Machine-learning estimates, not calculations

Calculations on cubic HfB$_{12}$(111) grown on bcc Ta(111) with estimated r²SCAN+rVV10 yield an interfacial work of separation of 5.84 J m-2. Calculations on rhombohedral Ti$_{2}$O$_{3}$(11$\bar{2}$0) grown on cubic Mg$_{2}$Sn(111) with estimated r²SCAN+rVV10 (remark: this method failed a lab check: work of separation) yield an interfacial work of separation of 0.78 J m-2. Calculations on the interface between CuZn(110) and ZrC(001) with estimated r²SCAN+rVV10 (remark: this method has passed no lab check, and failed one on pairs that react) yield an interfacial work of separation of 2.25 J m-2. With estimated r²SCAN+rVV10, we obtain for bcc Cs(100) grown on marcasite-type CuSe$_{2}$(101) an interfacial work of separation of 1.41 J m-2.